Estimated by a model fitted to DFT

[ML-HSE06] beta-Si3N4 [P63/m], As on Si's site next to Mg on Si's site (remark: shallow levels aren't counted): transition level below conduction band (+1/0) = 5.62 eV
[ML-estimated HSE06] wurtzite GaN, pair made of lanthanum incorporated on the gallium sublattice and manganese incorporated on the gallium sublattice (La(Ga)–Mn(Ga)) (remark: shallow levels aren't counted): transition level below conduction band (0/-1) = 1.36 eV
[ML-predicted HSE06] monoclinic HfO2 [P21/c], Mg on Hf's site next to Re on Hf's site (remark: shallow levels aren't counted): transition level below conduction band (+1/0) = 3.27 eV
[ML-predicted HSE06] rutile SnO2 [P42/mnm], C on O's site next to Si on Sn's site (remark: shallow levels aren't counted): transition level below conduction band (+4/+2) = 1.17 eV
[ML-HSE06] θ-Al2O3 [C2/m, #12], pair made of indium incorporated on the aluminum sublattice and yttrium incorporated on the aluminum sublattice (In(Al)–Y(Al)) (remark: shallow levels aren't counted): transition level below conduction band (+1/0) = 6.27 eV
[ML-estimated HSE06] wurtzite AlN [P63mc], Mo on Al's site next to interstitial C (remark: shallow levels aren't counted): transition level below conduction band (0/-1) = 2.12 eV
[ML-HSE06] β-SiC, pair made of bromine incorporated on the silicon sublattice and a carbon antisite on the silicon site (Br(Si)–C(Si)) (remark: shallow levels aren't counted): transition level below conduction band (+1/0) = 0.21 eV
[ML-estimated HSE06] zinc-blende GaAs, pair made of an arsenic antisite on the gallium site and fluorine in an interstitial position (As(Ga)–F(i)) (remark: shallow levels aren't counted): transition level below conduction band (+1/0) = 0.47 eV
[ML-HSE06] monoclinic HfZrO4 [Pc, #7], pair made of calcium incorporated on the hafnium sublattice and yttrium incorporated on the zirconium sublattice (Ca(Hf)–Y(Zr)), an ordered alloy (remark: shallow levels aren't counted): transition level below conduction band (0/-1) = 4.68 eV